Output of a DFT surrogate for possibly hypothetical materials:

Compound	Symmetry	Theory	Reflectance (633 nm) [%]
Ba12Ni6Al	Im-3	ML-DFT (r2SCAN)	49
LaRh3Sn	P4mm	ML-DFT (r2SCAN)	60
MgBiTe	F-43m	ML-DFT (r2SCAN)	29
Ca2La	Cmcm	ML-DFT (r2SCAN)	65
CaAg2Ge6	Immm	ML-DFT (r2SCAN)	53
MgNi6Sn6	P6/mmm	ML-DFT (r2SCAN)	52
Pd2MnSi	Cmcm	ML-DFT (r2SCAN)	51
Sc2Cu2Zn	Ama2	ML-DFT (r2SCAN)	58
Ca2Ag3ZnFe4	Pm-3m	ML-DFT (r2SCAN)	61
La3CuZn2	Cmmm	ML-DFT (r2SCAN)	58
SrRhPtSn2	P4/nmm	ML-DFT (r2SCAN)	62
Al5Ga3	Cmmm	ML-DFT (r2SCAN)	91
Tm2Al17	R-3m	ML-DFT (r2SCAN)	81
ZrRuAgGa	F-43m	ML-DFT (r2SCAN)	47
Sc2MoRu3	R-3m	ML-DFT (r2SCAN)	64
Tb3Ni2In2	C2/m	ML-DFT (r2SCAN)	52
Sc2Zn5InB2	P4/mbm	ML-DFT (r2SCAN)	57
SrPt5Au7	Imm2	ML-DFT (r2SCAN)	59
Mo3Nb3Al2	Pmma	ML-DFT (r2SCAN)	60
Hf3TaAg12	P4/mmm	ML-DFT (r2SCAN)	60
Mg8CuBi2	Immm	ML-DFT (r2SCAN)	67
CaIn4Sn	F-43m	ML-DFT (r2SCAN)	83
YAgInSn	Pmmm	ML-DFT (r2SCAN)	67
NbRhSn	P-62m	ML-DFT (r2SCAN)	56